Formula	Symmetry	Case	Theory	Remark	Result
Sr2Zn2As3	C2/m	C on As's site	ML-r2SCAN with HSE06 band edges	further charges may be stable	(-1/0) charge transition level above the VBM 0.02 eV
amorphous Hf89Sc11 oxynitride with 39% N	-	-	ML-r2SCAN+rVV10	a learned potential made the glass	mass per unit volume 9.42 g/cm^3
orthorhombic MgSc₈Sn₂	Immm, orthorhombic	-	ML-r²SCAN	-	K_0 63 GPa
hexagonal nickel (Ni)	P6₃/mmc, hexagonal	dilute Al impurity	ML-r²SCAN	-	solution energy relative to the elemental solute -1.49 eV
Sr2La4TaV2CoO14	P21/c	-	ML-HSE	-	estimated bandgap energy 2.24 eV
amorphous gallium aluminum yttrium oxynitride (Ga₀.₆Al₀.₂₅Y₀.₁₅ON₀.₃₃₃)	-	-	ML-r²SCAN	a learned potential made the glass	formation energy per atom -2.23 eV atom⁻¹
F solute in Ag at 600 K	-	-	ML-r²SCAN	-	grain-boundary segregation free energy ΔG_seg -0.61 eV
Sc3MnSe2	Immm	(103) surface	ML-r²SCAN	-	specific surface energy 0.71 J/m^2
OsP₂(101)/ZnRh₂O₄(100)	-	-	ML-r2SCAN+rVV10 with HSE06 band edges	-	band offset VBM(OsP₂) − VBM(ZnRh₂O₄) 0.76 eV
monoclinic Mg₅SrTe₆	C2/m, monoclinic	-	ML-r2SCAN+rVV10	-	effective mass of holes 0.60 m₀
tetragonal ordered Sr₀.₂₅Ca₀.₇₅Lu₂O₄	P4̄m2, tetragonal	-	ML-HSE	-	estimated bandgap energy 5.11 eV
In₀.₇₅Al₀.₂₅As₀.₉₃₇₅Sb₀.₀₆₂₅/Ge, pseudomorphic on GaSb(001)	-	-	ML-HSE06 with spin–orbit coupling	this method failed a lab check	band offset CBM(Ge) − CBM(In₀.₇₅Al₀.₂₅As₀.₉₃₇₅Sb₀.₀₆₂₅) -0.20 eV